Rough figures, taken from calculations and perturbed at random.

Property: segregation energy with respect to a bulk site; system: Sn for Si in plane 2 (site 1, with 3 Ge and 1 Si as neighbours) at a contact of amorphous Ti0.50(Si,Ge)0.50 on Si0.5Ge0.5, wide sample 1; approximate HSE06 with spin–orbit coupling value: about -0.06 eV.
With approximate r²SCAN (VASP, relaxed), the segregation energy with respect to a bulk site for Sb_Si at the a-Ni0.50Si0.50/Si contact (sample 4, plane 1, site 4, neighbours: 2 Ni, 2 Si) is -1.04 eV.
In this work, the segregation energy with respect to a bulk site for substitutional B on Ge site 3 of plane 3, with 2 Ge and 2 Si nearest neighbors, in sample 3 of an amorphous Ti0.50(Si,Ge)0.50 contact to Si0.5Ge0.5 at the approximate r²SCAN (VASP, unrelaxed, k points: 4) level is about 0.02 eV.
We consider arsenic incorporated interstitially in an amorphous Ti0.50(Si,Ge)0.50 film contacting Si0.5Ge0.5 (site 2 of sample 5, with 2 titanium, 2 germanium and 3 silicon neighbors), for which the approximate HSE06 with spin–orbit coupling segregation energy with respect to a bulk site is -1.2 eV.
We consider the Si0.5Ge0.5/amorphous Ti0.33(Si,Ge)0.67 interface (sample 4) with Se in place of Si at site 1 of layer 4 (neighboring atoms: 1 Ge and 3 Si), for which the approximate r²SCAN (VASP, relaxed) segregation energy with respect to a bulk site is about -0.37 eV.
Question: For P for Ge in the film (site 6, with 7 Ti, 1 Ge and 1 Si as neighbours) at a contact of amorphous Ti0.50(Si,Ge)0.50 on Si0.5Ge0.5, sample 4, what is the segregation energy with respect to a bulk site in approximate HSE06 (VASP, unrelaxed)? Answer: -1.18 eV.
[approximate HSE06 with spin–orbit coupling] The segregation energy with respect to a bulk site for sample 1 of the interface between amorphous Ti0.62(Si,Ge)0.38 and the underlying Si0.5Ge0.5 with P-for-Ge substitution in the film (site 7, adjacent to 8 Ti and 1 Si) is about -1.82 eV.
For reference, the approximate r²SCAN (VASP, unrelaxed, k points: 4) segregation energy with respect to a bulk site for Se_Si at the a-Ti0.50Si0.50/Si contact (sample 13, plane 1, site 2, neighbours: 2 Ti, 3 Si) is about -1.4 eV.
Approximate HSE06 with spin–orbit coupling puts the segregation energy with respect to a bulk site for As for Si in the film (site 5, with 7 Ti and 1 Si as neighbours) at a contact of amorphous Ti0.50Si0.50 on Si, sample 4 at about -1.24 eV.
